Approximate values from a learned model.

[ML-r²SCAN+rVV10] NaSrHgBi (space group Amm2, no. 38): longitudinal wave velocity = 2.8 km s⁻¹
[ML-r2SCAN] Ni4RuAl5 (space group P4/mmm): longitudinal wave velocity = 6.9 km s⁻¹
[ML-r2SCAN] Th3Ni4Mo4 (space group I4_1/amd, no. 141): longitudinal wave velocity = 4.6 km s⁻¹
[ML-r2SCAN] TaMnSiAl (space group F-43m, no. 216): longitudinal wave velocity = 6.0 km s⁻¹
[ML-r2SCAN] ScTi5N3 (space group Pmn2_1, no. 31): longitudinal wave velocity = 8.5 km s⁻¹
[ML-r2SCAN] CaSiZn2 (space group Cmcm, no. 63): longitudinal wave velocity = 5.2 km s⁻¹
[ML-r2SCAN] LiZn4Hg2P7 (space group R-3m, no. 166): longitudinal wave velocity = 4.5 km s⁻¹
[ML-r2SCAN] LaMn3Zn2Rh3 (space group I4/mmm, no. 139): longitudinal wave velocity = 4.6 km s⁻¹
[ML-r2SCAN] Pd3Si2Au (space group P4/mmm, no. 123): longitudinal wave velocity = 4.6 km s⁻¹
[ML-r2SCAN] La2Y15CdPd18Au6 (space group Cmmm, no. 65): longitudinal wave velocity = 3.9 km s⁻¹
[ML-r²SCAN+rVV10] Sr6LaNb4InTe18 (space group R-3m): longitudinal wave velocity = 2.9 km s⁻¹
[ML-r²SCAN+U] K2LiFeO3 (space group Cmme, no. 67): longitudinal wave velocity = 5.7 km s⁻¹
[ML-r2SCAN] CaAg6Ga2 (space group C2/m): longitudinal wave velocity = 3.6 km s⁻¹
[ML-r2SCAN] ZrMoCu6 (space group P-6m2, no. 187): longitudinal wave velocity = 5.1 km s⁻¹
[ML-r²SCAN+rVV10] BiSb2As (space group Cm, no. 8): longitudinal wave velocity = 2.9 km s⁻¹
[ML-r2SCAN] Ba3LaRh8 (space group R3m, no. 160): longitudinal wave velocity = 4.1 km s⁻¹